Machine-learning estimates, not calculations

1. SrRuO3(010) (Pnma) grown on CoGe2(111) (Cmce): estimated r²SCAN+rVV10 work of separation 2.25 J/m²